Estimated by a model fitted to DFT

Tl(0001) (P6<sub>3</sub>/mmc) with a CrO<sub>2</sub>(101) (P4<sub>2</sub>/mnm) overlayer was studied in ML-predicted r2SCAN+rVV10, where its interfacial work of separation equals 1.1 J/m². Within ML-predicted r2SCAN+rVV10, P-62m TaN(11-20) on P-3m1 Ag2F(10-10) is found to have an interfacial work of separation of 1.2 J/m². Within ML-predicted r2SCAN+rVV10, Fddd TiSi2(001) on Pnma PbBr2(001) (remark: this method failed a lab check: work of separation) is found to have an interfacial work of separation of 1 J/m². Within ML-predicted r2SCAN+rVV10, TiO<sub>2</sub>(100) (P4<sub>2</sub>/mnm) with a NaMgF<sub>3</sub>(001) (Pnma) overlayer is found to have an interfacial work of separation of 1.4 J/m². PbWO<sub>4</sub>(001) with a Cu(111) overlayer was studied in ML-predicted r2SCAN+rVV10 (remark: this method failed a lab check: a work of adhesion's change between two substrates), where its interfacial work of separation equals 0.8 J/m². Within ML-predicted r2SCAN+rVV10, TiC(100) (Fm-3m) with a ScSb(100) (Fm-3m) overlayer is found to have an interfacial work of separation of 1.1 J/m². Mo<sub>5</sub>Ge<sub>3</sub>(110) (I4/mcm) with a PtSn(10-10) (P6<sub>3</sub>/mmc) overlayer was studied in ML-predicted r2SCAN+rVV10, where its interfacial work of separation equals 2.4 J/m². SnS<sub>2</sub>(0001) (P-3m1) with an In<sub>2</sub>Ge<sub>2</sub>O<sub>7</sub>(010) (C2/m) overlayer was studied in ML-predicted r2SCAN+rVV10, where its interfacial work of separation equals 0.3 J/m². Cu<sub>3</sub>TaS<sub>4</sub>(110) (P-43m) with a TiIr<sub>3</sub>(110) (Pm-3m) overlayer was studied in ML-predicted r2SCAN+rVV10 (remark: this method failed a lab check: work of separation), where its interfacial work of separation equals 2.3 J/m². Pnma Co2Si(001) on C2/c SnNb2O6(100) was studied in ML-predicted r2SCAN+rVV10 (remark: this method failed a lab check: work of separation), where its interfacial work of separation equals 1 J/m². Ta(110) (Im-3m) with a Cu<sub>3</sub>Au(100) (Pm-3m) overlayer was studied in ML-predicted r2SCAN+rVV10, where its interfacial work of separation equals 4.2 J/m². Ti<sub>5</sub>Si<sub>4</sub>(101) (P4<sub>1</sub>2<sub>1</sub>2) with a Pt<sub>5</sub>Se<sub>4</sub>(001) (P2<sub>1</sub>/c) overlayer was studied in ML-predicted r2SCAN+rVV10, where its interfacial work of separation equals 2.6 J/m². Ge(100) (Fd-3m) with a HfGe<sub>2</sub>(010) (Cmcm) overlayer was studied in ML-predicted r2SCAN+rVV10 (remark: this method failed a lab check: work of separation), where its interfacial work of separation equals 1.8 J/m². Within ML-predicted r2SCAN+rVV10, Fm-3m Cu(100) on I4/mmm SrGa4(101) is found to have an interfacial work of separation of 2.5 J/m². Ni<sub>2</sub>Si(100) (Pnma) with an YGe(111) (Cmcm) overlayer was studied in ML-predicted r2SCAN+rVV10, where its interfacial work of separation equals 2.9 J/m². Fd-3m ScNi2(100) on Cmcm CaTi2O4(001) was studied in ML-predicted r2SCAN+rVV10, where its interfacial work of separation equals 2.6 J/m².